Formula, Space group, Case, Method, Remark, Result
Ba-Co-Ni-Pd compound Ba6CoNiPd2, "F-43m, no. 216", -, ML-r2SCAN, -, ωp 1.85 eV
CrCo2B4 (chromium cobalt boride), "Immm, no. 71", -, ML-r2SCAN, -, bulk modulus B 285 GPa
NbOI2Cl, "C2/m, no. 12", -, ML-r²SCAN+rVV10, -, effective mass of a hole (m*h) 1.21 mₑ
magnesium peroxide, "Pa-3, no. 205", -, ML-r²SCAN0, -, ε∞ 2.62
amorphous Sb6Mg4Se34As56, -, -, an ML model of a learned potential, -, volumetric mass density 4.47 g cm⁻³
GaInTe (gallium indium telluride), "P21/c, no. 14", -, ML-r²SCAN+rVV10, -, predicted VBM–CBM gap 0.00 eV
Ta3Mn on amorphous Al2O3 with 4.5 O/nm² between them, -, -, ML-r2SCAN, a learned potential made the glass; this method failed a lab check, gate electrode EWF 4.13 eV
Y2Co2Se5 (yttrium cobalt selenide), "C2/c, no. 15", (001) surface plane, ML-r²SCAN+rVV10, -, surface formation energy 0.59 J/m^2
"tetragonal TeO2 (100) on a trigonal SrZn2As2 (0001) substrate, fit 2", -, -, ML-r²SCAN+rVV10, this method failed a lab check, work of separation 0.56 J/m^2
MgHg2Cd2Te5, I-4m2, -, ML-r²SCAN+rVV10, without LO-TO splitting, highest-frequency Γ mode without LO–TO splitting 267 cm-1
stack with a mixed oxide of gallium (75%) and phosphorus (25%) between amorphous SiO2 and amorphous HfO2, -, -, ML-r2SCAN, a learned potential made the glass; this method failed a lab check; the HfO2 is largely crystalline, shift in threshold voltage -0.002 V
Sr2YPaO6 (strontium yttrium protactinium oxide), "P21/c, no. 14", "vacancy on the Y sublattice (VY), under the most favorable growth conditions for the defect", ML-r²SCAN with HSE06 band edges, further charges may be stable, midgap formation energy 1.27 eV
Zn6Te5S, "Cmc21, no. 36", -, ML-r²SCAN+rVV10, -, bulk modulus B 55 GPa
CuCd2Mn3ScTe7, "P212121, no. 19", -, ML-r2SCAN, -, high-frequency dielectric constant ε∞ (r2SCAN) 8.2
SnHf3C2 MAX phase, -, -, ML-r2SCAN, -, bulk modulus B 170 GPa
Th3Cd2C (thorium cadmium carbide), "Cmmm, no. 65", (010) surface plane, ML-r2SCAN, -, workfunction 3.52 eV
Ta2Se/1L-SnO contact, -, -, ML-r²SCAN+rVV10, -, unrelaxed work of separation W_sep 0.23 J/m^2
FeNiGaAl, F-43m, (210) surface, ML-r2SCAN, -, workfunction 4.43 eV
Be (0001) coating on LiNbO3 (11−20), -, -, ML-r²SCAN+rVV10 with HSE06 band edges, -, Ec − EF at the interface 0.80 eV
GaTa3O6 (gallium tantalum oxide), "P-62m, no. 189", -, ML-HSE06, -, predicted VBM–CBM gap 0.00 eV
Ge7SiF32, "I-43m, no. 217", -, ML-r²SCAN+U, -, predicted VBM–CBM gap 6.23 eV
Gd3MoO7, P212121, at 300 K, ML-r²SCAN+U, -, isotopically pure lattice thermal conductivity 2.10 W m⁻¹ K⁻¹
Ti3GeO8, "Immm, no. 71", H at an interstitial site (H_i), ML-DD-RSH-CAM, further charges may be stable, ε(0/+1) − Ev 3.50 eV
amorphous Ti15.1Hf13.1B6.2O65.6, -, -, ML-r²SCAN+rVV10, a learned potential made the glass, energy of formation -3.33 eV/atom